| compound | method | energy per unit area to separate the interface into unrelaxed slabs [J m⁻²] |
|---|---|---|
| Pb (110)–single-layer GaTe interface | ML-r2SCAN+rVV10 | 0.32 |
| monolayer WSSe (Se side down) on Ta(111) | ML-r2SCAN+rVV10 | 1.20 |
| RuO2 (110)–single-layer WSe2 interface | ML-r2SCAN+rVV10 | 0.42 |
| RhTe2–single-layer GaS interface | ML-r2SCAN+rVV10 | 0.24 |
| TaC (100)–single-layer WSi2N4 interface | ML-r2SCAN+rVV10 | 0.44 |
| 1T-TaSe2–single-layer SnO interface | ML-r2SCAN+rVV10 | 0.24 |
| monolayer α-In2Se3 (tetrahedral In down) on Y(10-10) | ML-r2SCAN+rVV10 | 6.19 |
| TaSe2–single-layer WSe2 interface | ML-r2SCAN+rVV10 | 0.32 |
| PtTe2–single-layer WS2 interface | ML-r2SCAN+rVV10 | 0.27 |
| TaC (100)–single-layer WSSe (S side down) interface | ML-r2SCAN+rVV10 | 0.67 |
| Co (10-10)–single-layer GeS interface | ML-r2SCAN+rVV10 | 2.93 |
| monolayer SnSe on Mg(0001) | ML-r2SCAN+rVV10 | 0.66 |
| NiSi2 (111)–single-layer MoSi2N4 interface | ML-r2SCAN+rVV10 | 0.31 |
| NbSe2–single-layer MoS2 interface | ML-r2SCAN+rVV10 | 0.30 |
| monolayer BiOCl on Pt(111) | ML-r2SCAN+rVV10 | 0.46 |
| monolayer WSi2N4 on AuIn2(111) | ML-r2SCAN+rVV10 | 0.30 |
| monolayer antimonene on MoSi2(110) | ML-r2SCAN+rVV10 | 1.38 |
| Ti3C2Cl2–single-layer Bi2Se3 interface | ML-r2SCAN+rVV10 | 0.23 |
| Tl (0001)–single-layer BiOCl interface | ML-r2SCAN+rVV10 | 0.33 |
| monolayer SnS2 on Pt3Sn(111) | ML-r2SCAN+rVV10 | 1.25 |
| Ir (100)–single-layer WSSe (Se side down) interface | ML-r2SCAN+rVV10 | 1.41 |
| NiAl (110)–single-layer SnSe2 interface | ML-r2SCAN+rVV10 | 4.49 |
| NbN (100)–single-layer MoTe2 interface | ML-r2SCAN+rVV10 | 1.15 |
| Re (0001)–single-layer WSi2N4 interface | ML-r2SCAN+rVV10 | 0.48 |
| Pb (111)–single-layer GeS interface | ML-r2SCAN+rVV10 | 0.45 |
| monolayer BiOCl on TiN(110) | ML-r2SCAN+rVV10 | 1.48 |
| VSe2–single-layer BiOBr interface | ML-r2SCAN+rVV10 | 0.24 |
| monolayer Bi2Se3 on WSi2(110) | ML-r2SCAN+rVV10 | 1.46 |
| monolayer PdSe2 on Ni(100) | ML-r2SCAN+rVV10 | 3.41 |
| Al (111)–single-layer MoTe2 interface | ML-r2SCAN+rVV10 | 0.43 |
| monolayer SnSe2 on Pt(110) | ML-r2SCAN+rVV10 | 2.59 |
| Cd (0001)–single-layer PtTe2 interface | ML-r2SCAN+rVV10 | 0.57 |